Learned estimates of DFT results for materials that may not exist (not first-principles results):

ML-DFT (r2SCAN) run on K2Ge2O3 [R-3m, #166] finished: distance to the next conduction band = 0.27 eV